These calculated values have been blurred a little, so none is exact.

For the E_bind (positive if bound) for p-type limit, E_F = E_v for P on C's site next to interstitial H in 4H-SiC (P63mc), the approximate hybrid DFT (HSE06) value is about -0.21 eV.
Density functional theory with approximate hybrid DFT (HSE06) puts the E_bind (positive if bound) for neutral defects for Ca on La's site next to a vacancy of La in rhombohedral LaAlO3 (R-3c) (remark: the host may rearrange around Ca_La–v_La(0)) at 1.42 eV.
For CdSe0.0625Te0.9375/Cd0.6875Mg0.3125S0.1875Te0.8125 on CdTe(110), the valence band offset of CdSe0.0625Te0.9375 with respect to Cd0.6875Mg0.3125S0.1875Te0.8125 at the approximate HSE06 + SOC level of theory is about 0.4 eV.
The φ_Bp that approximate r2SCAN with HSE06 band edges assigns to the HfGe/O-terminated diamond(111) contact (remark: this method failed its lab check) is 1.4 eV.
Note on Ni_i migration in β-gallium oxide (#12, q=+1, unpaired electrons: 1): migration barrier ΔE_m in all three dimensions (upper limit) with approximate DFT (r2SCAN) is about 1.93 eV.
The approximate r2SCAN+rVV10 with HSE06 band edges data give the conduction band offset of CuBr with respect to CaF2 for a cubic CuBr(110)/cubic CaF2(110) heterostructure as -2.26 eV.
Approximate hybrid DFT (HSE06) predicts the metastable (0/-1) acceptor level below the conduction band for Cl on O's site in α-Al2O3 (R-3c) (remark: the host may rearrange around Cl_O(-1)) to be 0.65 eV.
With approximate hybrid DFT (HSE06), the E_bind (positive if bound) for B_Si^-1 + N_O^0 ⇌ (B_Si–N_O)^-1 for B replacing Si complexed with N replacing O in α-quartz silica is about 0.15 eV.
Here the conduction band offset of AlP with respect to Bi2TeO5 for F-43m AlP(100) on Aem2 Bi2TeO5(100) is given by approximate r2SCAN+rVV10 with HSE06 band edges as 0.9 eV.
The (0/-1) acceptor level above the valence band obtained with approximate PBE0 for N replacing O in cubic yttrium oxide (#206) is about 2.92 eV.
Note that the approximate r2SCAN+rVV10 with HSE06 band edges valence band offset of HfS2 with respect to CdCl2 for a CdCl2/HfS2 van der Waals heterostructure (remark: this method failed a lab check: barrier for holes) is 2.60 eV.
Here the metastable (-1/-2) double acceptor level above the valence band for a sulfur divacancy in 2H-molybdenum disulfide (#194) (remark: v_S–v_S(-2) may not be converged) is given by approximate hybrid DFT (HSE06) as about 0.88 eV.
The approximate r2SCAN+rVV10 with HSE06 band edges functional places the φ_Bp for P42/mnm MoO2(100) on Pnma SrCO3(100) (remark: this method failed a lab check: a barrier's change between two metals on one substrate) at 2.9 eV.
The approximate hybrid DFT (HSE06) number for the E_bind (positive if bound) for E_F = E_v + E_g/2 of a vacancy of Al next to interstitial H in zinc-blende AlAs (F-43m) (remark: v_Al–H_i can rearrange into a lower defect; v_Al can rearrange into a lower defect) is about 2.4 eV.
Result for Ge_i migration in β-gallium oxide (#12, q=+2), approximate DFT (r2SCAN) level, migration barrier along [0 1 0]: about 0.78 eV.
As for C replacing O complexed with Ti replacing Hf in monoclinic hafnium oxide (#14), the metastable (+3/+2) triple donor level above the valence band with approximate DFT (r2SCAN) comes out at 1.8 eV.
